Estimates, from a fitted model

# ML-estimated lattice constant c [Å]; ML-estimated volume per atom [Å³]
Mg3LiH3O3Sb3 [P63/m, No. 176], 11.34 16.42
CsInW2O8 [P-3c1], 9.37 19.53
Na3SrMg3AlF14 [R-3m], 17.20 12.00
sodium yttrium selenide NaYSe2 [R-3m, No. 166], 20.96 25.4
K-Tb compound K2Tb [P-3m1, No. 164], 12.50 58.7
Sr(AuS)2 [I41/amd, No. 141], 12.26 24.2
V-Fe compound V2Fe [I4/mmm, No. 139], 7.21 12.58
NaAlNiP2O11 [P6122, No. 178], 14.02 13.39
Ho2Hf2O5S2 [I4/mmm, No. 139], 15.76 15.50
Ti2FeNiSb1.9P0.1 [R3m, No. 160], 11.56 16.90
SbSO [P4/nmm, No. 129], 8.60 19.06
YSe5As [P4/mmm, No. 123], 8.12 26.2
Eu2GdIO4 [P4/mmm, No. 123], 11.10 18.16
Gd-Cu-Ga compound GdCu7.49Ga4.51 [I4/mmm, No. 139], 7.68 14.22
KMgSb3O9 [P-6c2, No. 188], 10.52 14.28
PbSn0.4Ti0.6O3 [P4mm], 5.52 13.18
copper aluminum gallium telluride CuAl0.16Ga0.84Te2 [I-42d, No. 122], 12.75 27.0
Ag3As0.14Sb0.86S3 [R3c, No. 161], 9.54 21.9
Fe-Mn-Pt compound Fe0.63Mn0.37Pt [P4/mmm, No. 123], 4.056 14.09
Sr2Cu3(IO2)2 [I4/mmm, No. 139], 15.00 20.1
barium manganese oxide Ba2MnO4 [P-421c, No. 114], 11.73 15.87
In0.4B1.6Te1.26Se1.74 [R-3m, No. 166], 12.63 24.7
calcium europium manganese arsenide Ca0.94Eu0.06Mn2As2 [I4/mmm, No. 139], 8.72 22.0
Li2SrGeSe4 [I-42m, No. 121], 7.77 23.9
Ba0.872Ca0.983Sr0.147C0.4Si1.6O6 [P321, No. 150], 9.64 13.81
Be2CO4 [R-3, No. 148], 8.92 9.50
CaYbSi4N7 [P63mc, No. 186], 9.00 11.20
SrSi3O [I4mm, No. 107], 13.82 18.09
zirconium aluminum silicide Zr4Al2.8Si0.2 [P6/mmm, No. 191], 5.56 19.64
bismuth silver oxide Bi2AgO5 [P4/ncc, No. 130], 12.01 14.69
Sr3Sc2O5Se [P4/mmm], 14.75 16.41
EuMnPCl [P4/nmm], 10.33 22.7